Estimated by a model fitted to DFT

fcc Cu(100) on top of cubic AlAs(110) was studied in ML-r2SCAN+rVV10 (remark: this method failed a lab check: work of separation), where its work of interfacial separation equals 1.68 J m-2. Within ML-r2SCAN+rVV10, the Hf(0001)/IrSi(011) interface (remark: this method has passed no lab check, and failed one on pairs that react) is found to have a work of separation (WoS) of 4.4 J m-2. hexagonal NbN(10-10) on top of monoclinic TiO(20-1) was studied in ML-r2SCAN+rVV10, where its work of interfacial separation equals 3.82 J m-2. orthorhombic Pd3Te2(110) on top of orthorhombic BaH2(001) was studied in ML-r2SCAN+rVV10 (remark: this method failed a lab check: work of separation), where its work of interfacial separation equals 1.55 J m-2. Within ML-r2SCAN+rVV10, cubic SrHg(100) on top of tetragonal ZnSnAs2(110) (remark: this method failed a lab check: work of separation) is found to have a work of interfacial separation of 1.62 J m-2. Within ML-r2SCAN+rVV10, cubic Laves phase ScNi2(100) on top of half-Heusler YPtSb(110) (remark: this method failed a lab check: work of separation) is found to have a work of interfacial separation of 2.49 J m-2. Within ML-r2SCAN+rVV10, tetragonal Ta2Ni(101) on top of B2 TiRe(111) is found to have a work of interfacial separation of 6.12 J m-2. Within ML-r2SCAN+rVV10, CsCl-type NdCd(110) on top of trigonal SrMg2As2(0001) (remark: this method failed a lab check: work of separation) is found to have a work of interfacial separation of 1.2 J m-2.